Surrogate-model predictions

Formula  Symmetry  Case  Functional  Remark  Result
HfSiO4  I41/amd  In on Hf's site next to interstitial K  estimated HSE06 hybrid DFT  -  pairing energy (positive means attraction) for neutral pair from neutral constituents 7.1 eV
HfO2  Pca21  C migration by the interstitial mechanism, polar orthorhombic, charge 0  ML-r2SCAN meta-GGA  -  migration barrier 1.33 eV
w-aluminum nitride  -  C–Hf defect pair (C<sub>Al</sub>–Hf<sub>Al</sub>)  ML-estimated HSE06 hybrid DFT  shallow levels aren't counted  donor level (1+/0) above E<sub>v</sub> 3.3 eV
SiC  F-43m  Nb migration by the interstitial mechanism, 3C, charge +1  ML-estimated r2SCAN meta-GGA  -  migration barrier 2.07 eV
cubic indium phosphide  F-43m, #216  Ga–vacancy defect pair (Ga<sub>In</sub>–V<sub>In</sub>)  ML-estimated HSE06 hybrid DFT  -  pairing energy (positive means attraction) for neutral pair from neutral constituents 0.1 eV
HfZrO<sub>4</sub> (HZO)  Pc, #7  As–N defect pair (As<sub>O</sub>–N<sub>O</sub>), an ordered alloy  ML-HSE06 hybrid DFT  shallow levels aren't counted  transition level (0/2−) above E<sub>v</sub> 3.14 eV
m-zirconia  -  C–Sn defect pair (C<sub>Zr</sub>–Sn<sub>Zr</sub>)  ML-estimated HSE06 hybrid DFT  -  pairing energy (positive means attraction) for C<sub>Zr</sub><sup>4-</sup> + Sn<sub>Zr</sub><sup>2-</sup> ⇌ (C<sub>Zr</sub>–Sn<sub>Zr</sub>)<sup>6-</sup> -0.34 eV
ceria (CeO<sub>2</sub>)  -  H–Ni defect pair (H<sub>i</sub>–Ni<sub>i</sub>)  surrogate HSE06 hybrid DFT  -  pairing energy (positive means attraction) for H<sub>i</sub><sup>1+</sup> + Ni<sub>i</sub><sup>4+</sup> ⇌ (H<sub>i</sub>–Ni<sub>i</sub>)<sup>5+</sup> -0.25 eV
diamond cubic Si  Fd-3m  Ag on Si's site next to interstitial Mn  ML-predicted HSE06 hybrid DFT  shallow levels aren't counted  donor level (1+/0) above E<sub>v</sub> 0.33 eV
2H-tungsten diselenide  -  B–Nb defect pair (B<sub>W</sub>–Nb<sub>W</sub>)  estimated HSE06 hybrid DFT  -  pairing energy (positive means attraction) for B<sub>W</sub><sup>1-</sup> + Nb<sub>W</sub><sup>1-</sup> ⇌ (B<sub>W</sub>–Nb<sub>W</sub>)<sup>2-</sup> -0.33 eV
zinc-blende cadmium telluride  -  Ag–P defect pair (Ag<sub>Cd</sub>–P<sub>Te</sub>)  estimated HSE06 hybrid DFT  -  pairing energy (positive means attraction) for Ag<sub>Cd</sub><sup>1-</sup> + P<sub>Te</sub><sup>1-</sup> ⇌ (Ag<sub>Cd</sub>–P<sub>Te</sub>)<sup>2-</sup> -0.32 eV
C (carbon)  Fd-3m, #227  Mg–N defect pair (Mg<sub>C</sub>–N<sub>i</sub>)  ML-predicted HSE06 hybrid DFT  -  pairing energy (positive means attraction) for Mg<sub>C</sub><sup>1+</sup> + N<sub>i</sub><sup>1+</sup> ⇌ (Mg<sub>C</sub>–N<sub>i</sub>)<sup>2+</sup> 3.76 eV
InGaZnO4  P2/m  Ti on Ga's site next to W on Ga's site, an ordered alloy  ML-predicted HSE06 hybrid DFT  shallow levels aren't counted  transition level (4+/3+) above E<sub>v</sub> 1.79 eV
alpha-gallium nitride  -  Ga–N defect pair (Ga<sub>i</sub>–N<sub>i</sub>)  ML-predicted HSE06 hybrid DFT  -  pairing energy (positive means attraction) for p-type limit, E<sub>F</sub> = E<sub>v</sub> -1.3 eV
beta-silicon nitride  P6<sub>3</sub>/m, #176  Re–Si defect pair (Re<sub>Si</sub>–Si<sub>N</sub>)  ML-HSE06 hybrid DFT  -  pairing energy (positive means attraction) for neutral pair from neutral constituents 2.8 eV
zinc-blende GaP  F-43m  F on P's site next to Zn on Ga's site  ML-HSE06 hybrid DFT  shallow levels aren't counted  acceptor level (0/1−) below E<sub>c</sub> 0.69 eV
rhombohedral lanthanum aluminate  -  Fe–Mg defect pair (Fe<sub>Al</sub>–Mg<sub>La</sub>)  ML-predicted HSE06 hybrid DFT  shallow levels aren't counted  double acceptor level (1−/2−) above E<sub>v</sub> 3.66 eV
theta-alumina  -  As–Si defect pair (As<sub>O</sub>–Si<sub>Al</sub>)  ML-estimated HSE06 hybrid DFT  -  pairing energy (positive means attraction) for As<sub>O</sub><sup>3+</sup> + Si<sub>Al</sub><sup>1+</sup> ⇌ (As<sub>O</sub>–Si<sub>Al</sub>)<sup>4+</sup> -1.35 eV
Sc2O3  Ia-3  As migration by the interstitial mechanism, bixbyite, charge +5  ML-estimated r2SCAN meta-GGA  -  migration barrier 2.19 eV
zinc-blende SiGe  F-43m  Re on Ge's site next to interstitial K, an ordered alloy  surrogate HSE06 hybrid DFT  shallow levels aren't counted  double donor level (2+/1+) above E<sub>v</sub> 0.57 eV
B4 zinc oxide  -  Al–F defect pair (Al<sub>Zn</sub>–F<sub>i</sub>)  ML-estimated HSE06 hybrid DFT  -  pairing energy (positive means attraction) for neutral pair from neutral constituents 2.7 eV
cubic Y2O3  Ia-3  C on Y's site next to Zn on Y's site  ML-estimated HSE06 hybrid DFT  -  pairing energy (positive means attraction) for neutral pair from neutral constituents 4.54 eV
monoclinic gallium oxide  -  H–Mn defect pair (H<sub>i</sub>–Mn<sub>i</sub>)  ML-predicted HSE06 hybrid DFT  shallow levels aren't counted  double donor level (2+/1+) above E<sub>v</sub> 3.24 eV
zinc-blende AlAs  F-43m  S on As's site next to a vacancy of Al  estimated HSE06 hybrid DFT  -  pairing energy (positive means attraction) for S<sub>As</sub><sup>1+</sup> + V<sub>Al</sub><sup>1-</sup> ⇌ (S<sub>As</sub>–V<sub>Al</sub>)<sup>0</sup> 1.08 eV